# Approximate values from a learned model for materials that may not exist

Formula	Space group	Case	Theory	Remark	Result
trigonal CaO₂H₂ (0001)/monoclinic HfO₂ (10-1) stack	-	-	ML-r²SCAN+rVV10 with HSE06 band edges	-	valence band lineup (CaO₂H₂ measured from HfO₂) -1.1 eV
bilayer MoCoTeO6	-	-	ML-r²SCAN+rVV10	this method failed a lab check	separation energy per unit area 0.54 J/m2
orthorhombic Fe₂Bi₂TeWO₁₂	No. 64	-	ML-r2SCAN	-	ε_inf 5.8
Ta (110)/Mg-terminated KMgF₃ (001) (cubic perovskite structure) stack	-	-	ML-r²SCAN+rVV10	this method failed a lab check	interface separation energy 0.6 J/m2
amorphous La76Hf20Si4 oxide	-	-	ML-r²SCAN with HSE06's shift	a learned potential made the glass; this method failed a lab check	estimated Tauc band gap 5.2 eV
tetragonal InAu₃As(001) slab	No. 129	-	an ML model of the study of adsorption in HSE06 (starting from r²SCAN's structures)	-	Ead of H using HSE06 0.2 eV
PtZr deposited on a-Al₂O₃, with 2 interfacial O atoms per nm²	-	-	ML-r2SCAN	a learned potential made the glass; this method failed a lab check	effective work function (EWF) 3.9 eV
Ba0.5Ca0.5TiO3/SrSnO3 on YInO3(001)	-	-	an ML model of a dielectric-dependent hybrid + SOC	this method failed a lab check	conduction band lineup (SrSnO₃ measured from Ba₀.₅Ca₀.₅TiO₃) 0.2 eV
CuAl₂/Si (111) stack, with segregated Al	-	-	ML-r2SCAN	-	interfacial energy per unit area (γ_int) 0.8 J/m2
orthorhombic Y₃Ni₄Sb₄	No. 71	-	ML-r2SCAN	-	elastic shear modulus 52 GPa
tetragonal La₄Al₂N	No. 139	-	ML-r²SCAN+rVV10	-	estimated band gap 0.0 eV
hexagonal V₂PdC	No. 194	Pd diffusing interstitially, path: the easiest	ML-r²SCAN on a learned potential's paths	-	migration barrier 0.4 eV
rhombohedral CaSnF₆	No. 148	O replacing F (O_F)	ML-r²SCAN with HSE06 band edges	further charges may be stable	(0/+) CTL above the VBM 1.9 eV
monoclinic Ca₂MgCl₆	No. 12	-	ML-r²SCAN+rVV10	-	formation enthalpy -2.6 eV/atom
Hf2SnPt3O12	P-1	temperature: 300	ML-r2SCAN	-	κL (avg., isotopically pure, 300 K, r2SCAN-BTE) 17 W/m·K
amorphous In11Ga10Te79	-	-	ML-r²SCAN+rVV10	a learned potential made the glass	modulus of elasticity 22 GPa
beta-tellurium trioxide	-	H interstitial (Hᵢ)	ML-HSE06	further charges may be stable	(0/+) CTL above the VBM 2.9 eV
melt-quenched amorphous 91.9HfO₂–4.9B₂O₃–3.2Sc₂O₃ (mol%)	-	-	ML-r²SCAN+rVV10	a learned potential made the glass	ΔE_form -3.6 eV/atom
monoclinic ScSnF₃(100) slab	No. 8	-	ML-r²SCAN+rVV10	-	surface energy γ 0.3 J/m2
a-Fe₆₂W₁₅Hf₁₄Al₉	-	-	ML-r2SCAN	a learned potential made the glass	ΔE_form 0.1 eV/atom
interface of K₀.₅Na₀.₅TaO₃ with YInO₃ on KTaO₃(001)	-	-	an ML model of a dielectric-dependent hybrid + SOC	this method failed a lab check	conduction band lineup (YInO₃ measured from K₀.₅Na₀.₅TaO₃) 1.2 eV
trigonal Mg₂Al₂Te₅	No. 164	-	ML-r²SCAN+rVV10	-	elastic shear modulus 17 GPa
Ga₃Ta deposited on a-ZrO₂	-	-	ML-r2SCAN	a learned potential made the glass; this method failed a lab check	effective work function (EWF) 4.0 eV
trigonal YThO₂N	No. 156	Y self-interstitial (Yᵢ)	ML-r²SCAN with HSE06 band edges	further charges may be stable	(0/+) CTL above the VBM 3.5 eV